Task: estimate the ML-r2SCAN meta-GGA result for Hf4InGaN3 in #164.
Answer: formation enthalpy -1.3 eV atom⁻¹

Task: estimate the ML-r2SCAN meta-GGA result for Mn3Ni12Sb in #123.
Answer: formation enthalpy -0.2 eV atom⁻¹

Task: estimate the ML-r2SCANh result for Hf3Cd3P2O14 in #2.
Answer: formation enthalpy -2.8 eV atom⁻¹

Task: estimate the ML-r2SCAN meta-GGA result for Ru31Ag9 in #1.
Answer: formation enthalpy 0.1 eV atom⁻¹